Surrogate-model predictions

## 4H-SiC, Ti interstitial carrying total charge +4
ML-predicted HSE06 results
energy barrier for diffusion (excluding formation): 2.6 eV

## ZrO2 [P21/c], interstitial Sb diffusion, monoclinic, charge +1
ML-HSE06 results
migration enthalpy: 2.38 eV

## ZnSe [F-43m], interstitial Lu diffusion, zinc-blende, charge +1
surrogate r2SCAN results
activation energy for migration: 1.22 eV

## Ge [Fd-3m], H migration by the vacancy mechanism, diamond-cubic, on Ge's site, paired with a vacancy of Ge, charge -2
ML-HSE06 results
long-range migration barrier: 1.77 eV